Neural-network predictions for known or invented materials (not simulated directly)

compound & symmetry & theory & predicted band gap [eV] \\
\hline
Pt5Ni3Se8 & P2/m, No. 10 & ML-HSE06 hybrid DFT & 0.3 \\